In place of calculations or measurements, all entries below give a machine-learned model's estimate of what the named method would yield. Some random noise has been added.

In the case of P incorporated on the N sublattice complexed with Ta incorporated on the Al sublattice in 2H-AlN, the binding energy (positive if they attract) (between neutral defects) from ML-HSE06 is 0.6 eV.
For a vacancy of Te next to Bi on Te's site in ZnTe (F-43m), the complex binding energy (neutral pair from neutral constituents, positive = bound) expected from ML-HSE06 is 1.61 eV.
The entry for the Cr_i–Zn_i pair in hexagonal lanthanum sesquioxide records the ML-HSE06 pair binding energy for neutral defects (isolated defects minus complex) as 0.9 eV.
Checked the ML-HSE06 E_bind for neutral pair from neutral constituents (positive means attraction) for Al on Cd's site next to interstitial Zr in zinc-blende CdTe (F-43m) and got 0.2 eV.
Q: What is the ML-HSE06 association energy (neutral pair from neutral constituents, positive if bound) for a pair made of a Mn interstitial and a Fe interstitial in CuAu-I ordered InGaAs2 (chemically ordered alloy)? A: about 2.1 eV.
Question: For the complex formed by vanadium at an interstitial site and a tin-on-indium substitution in indium monophosphide (InP), what is the Eb for neutral pair from neutral constituents (isolated defects minus complex) in ML-HSE06? Answer: 0.2 eV.
For the association energy for neutral pair from neutral constituents (energy cost of separating the pair) for interstitial Cr next to interstitial Mo in ZrSiO4 (I41/amd), the ML-HSE06 value is 1.58 eV.
At the ML-HSE06 level, the pairing energy for neutral defects (> 0 is attractive) for Hf on Ga's site next to interstitial Al in wurtzite GaN (P63mc) is 0.26 eV.
If ML-HSE06 is used for Cl on C's site next to Te on C's site in 3C-SiC (F-43m), the resulting E_bind (energy released on pairing) for neutral defects is -0.09 eV.
Result for interstitial Nb next to interstitial W in bixbyite In2O3 (Ia-3), ML-HSE06 level, pairing energy (isolated defects minus complex) for neutral pair from neutral constituents: 0.7 eV.
Applied to a vacancy of La next to Mg on La's site in hexagonal La2O3 (P-3m1), ML-HSE06 gives the complex binding energy for neutral defects (positive means attraction) as -0.43 eV.
The ML-HSE06 functional places the Eb (isolated defects minus complex) for neutral defects for the Bi_Zn–Si_Zn complex in ZnO at 0.4 eV.
Question: For the vacancy–F complex (VMg–FO) in magnesium oxide MgO, what is the binding energy (positive if they attract) (between neutral defects) in ML-HSE06? Answer: 5.8 eV.
When a pair made of a sulfur-on-selenium substitution and a gold interstitial defect in zinc-blende ZnSe (F-43m) is treated with ML-HSE06, the binding energy for neutral pair from neutral constituents (positive means attraction) is about 0.1 eV.
In the ML-HSE06 description of the complex formed by a titanium-for-scandium substitution and aluminum in an interstitial position in C-type Sc2O3, the E_bind for neutral pair from neutral constituents (positive if bound) is about -0.13 eV.
Question: For the complex formed by a F dopant on an As site and an interstitial Ni atom (F_{As}–Niᵢ) in B3 aluminium arsenide, what is the Eb (neutral pair from neutral constituents, positive = bound) in ML-HSE06? Answer: about 1.6 eV.
This section concerns a nearest-neighbor $\mathrm{Ru_{In}}$–$\mathrm{Al_{i}}$ pair in bixbyite In$_{2}$O$_{3}$ (Ia$\bar{3}$, #206), whose binding energy (positive if they attract) (between neutral defects) in ML-HSE06 is about 0.6 eV.
For the binding energy Eb (isolated defects minus complex) for neutral pair from neutral constituents for a cadmium–magnesium defect pair (Cd(Zr)–Mg(Zr)) in monoclinic zirconia (P21/c), the ML-HSE06 value is -0.65 eV.
